Estimated by a model fitted to DFT

Task: estimate the ML-r2SCAN+rVV10 result for P-3m1 SiTe2(0001) on P3121 GaAsO4(0001) (remark: this method failed a lab check: work of separation).
Answer: work of separation 0.4 J/m²

Q: What does ML-r2SCAN+rVV10 give for RbBr(100) [Fm-3m]/Sr2SnS4(010) [Ama2]?
A: The work of separation is 0.32 J/m².

Q: What does ML-r2SCAN+rVV10 give for HoRh(100) [Pm-3m]/Ta(110) [Im-3m]?
A: The work of separation is 4.69 J/m².

Task: estimate the ML-r2SCAN+rVV10 result for Gd2BiO2(001) [I4/mmm]/MoP(0001) [P-6m2].
Answer: work of separation 3.34 J/m²

Task: estimate the ML-r2SCAN+rVV10 result for V(110) [Im-3m]/Ni3S2(10-11) [R32].
Answer: work of separation 4.04 J/m²

Q: What does ML-r2SCAN+rVV10 give for P63/mmc Pt2B(0001) on R-3m KLaS2(0001) (remark: this method failed a lab check: work of separation)?
A: The work of separation is 0.52 J/m².

Task: estimate the ML-r2SCAN+rVV10 result for YAg(110) [Pm-3m]/LiBr(100) [Fm-3m] (remark: this method failed a lab check: work of separation).
Answer: work of separation 0.45 J/m²

Q: What does ML-r2SCAN+rVV10 give for Fm-3m TiC(100) on Fm-3m Pd(100)?
A: The work of separation is 3.11 J/m².

Task: estimate the ML-r2SCAN+rVV10 result for Lu(0001) [P63/mmc]/ZrGe(001) [Pnma].
Answer: work of separation 2.78 J/m²

Q: What does ML-r2SCAN+rVV10 give for RuAl(110)/Sc-terminated ScB2(0001) (remark: this method has passed no lab check, and failed one on pairs that react)?
A: The work of separation is 3.94 J/m².

Task: estimate the ML-r2SCAN+rVV10 result for SnO2(110) [P42/mnm]/ZrGeO4(112) [I41/a].
Answer: work of separation 1.29 J/m²

Q: What does ML-r2SCAN+rVV10 give for TaO2(100) [P42/mnm]/TiTe2(0001) [P-3m1]?
A: The work of separation is 0.29 J/m².